These calculated values have been blurred a little, so none is exact

Crystal; Space group; Case; Theory; Remark; Result
silicon; -; interstitial Ni beside Zn replacing a Si atom; approximate HSE06; -; neutral-state association energy 0.91 eV
monoclinic HfO2; P21/c; interstitial O immediately neighbouring an interstitial O atom; approximate HSE06; O_i–O_i(-4) may not be converged; binding energy (positive if they attract) (O_i(-2) + O_i(-2) → O_i–O_i(-4)) -0.25 eV